Approximate values: calculated results with some random noise added.

The approximate HSE06 hybrid DFT functional places the binding energy of the complex for EF at the VBM (positive means attraction) for the Fe_Ga–Si_Ga center in GaN at 0.2 eV.
Entry for the Nb_Hf–V_O center in monoclinic HfO2 (P21/c): approximate HSE06 hybrid DFT binding energy of the complex for Nb_Hf^{0} + V_O^{0} -> (Nb_Hf-V_O)^{0} (positive means attraction) = about 0.39 eV.
For the F_O–Li_Ga center in beta-Ga2O3, the approximate PBE0 binding energy of the complex for F_O^{1+} + Li_Ga^{0} -> (F_O-Li_Ga)^{1+} (positive means attraction) is 1.53 eV.
Within approximate HSE06 hybrid DFT, the binding energy of the complex for EF at the CBM (positive means attraction) for O on C's site next to Si on C's site in 4H-SiC (P63mc) comes to 1.71 eV.
Result for the Al_La–Zr_La center in hexagonal La2O3 (P-3m1) (remark: the host may rearrange around Al_La–Zr_La(+2)), approximate r2SCAN meta-GGA level, binding energy of the complex for Al_La^{1+} + Zr_La^{1+} -> (Al_La-Zr_La)^{2+} (positive means attraction): about -0.14 eV.
System: the O_As–O_As center in GaAs; functional: approximate HSE06 hybrid DFT; binding energy of the complex for EF at the VBM (positive means attraction): about -0.05 eV.
Turning to the Sr_La–V_Al center in rhombohedral perovskite LaAlO3, the approximate PBE0 binding energy of the complex for Sr_La^{1-} + V_Al^{3-} -> (Sr_La-V_Al)^{4-} (positive means attraction) amounts to about -0.60 eV.
With exchange and correlation described by approximate HSE06 hybrid DFT, the binding energy of the complex for Mg_In^{1-} + N_O^{3+} -> (Mg_In-N_O)^{2+} (positive means attraction) for Mg on In's site next to N on O's site in bixbyite In2O3 (Ia-3) is about 2.19 eV.
System: the Si_In–O_i center in bixbyite In2O3 (Ia-3); functional: approximate r2SCAN meta-GGA; binding energy of the complex for Si_In^{1+} + O_i^{2-} -> (Si_In-O_i)^{1-} (positive means attraction): about 1.1 eV.
